Values estimated by a neural network for materials that may not exist (not calculations).

ML-r²SCAN+rVV10 run on non-crystalline As32Ge21Te47 (remark: a learned potential made the glass) finished: formation energy per atom = 0.09 eV/atom
ML-r²SCAN+rVV10 run on non-crystalline 57.7SiO2–22.7Al2O3–19.6CaO (mol%) (remark: a learned potential made the glass) finished: formation energy per atom = -3.14 eV/atom
ML-r²SCAN+rVV10 run on amorphous Si75Zr19B6 oxynitride with 42% N (remark: a learned potential made the glass) finished: formation energy per atom = -2.17 eV/atom
ML-r²SCAN+rVV10 run on amorphous Ta47N53 at 2.558 g/cm³ (remark: a learned potential made the glass) finished: formation energy per atom = -1.04 eV/atom
ML-r²SCAN+rVV10 run on non-crystalline Ga37Te51Se12 (remark: a learned potential made the glass) finished: formation energy per atom = -0.30 eV/atom
ML-r²SCAN+rVV10 run on amorphous Si46Zn25Hf18Sn11 oxide (remark: a learned potential made the glass) finished: formation energy per atom = -2.68 eV/atom
ML-r²SCAN+rVV10 run on non-crystalline 75SiO2–15B2O3–10Al2O3 (mol%) (remark: a learned potential made the glass) finished: formation energy per atom = -2.89 eV/atom
ML-r²SCAN+rVV10 run on non-crystalline 52Al2O3–37.4ZnO–10.6La2O3 (mol%) (remark: a learned potential made the glass) finished: formation energy per atom = -3.01 eV/atom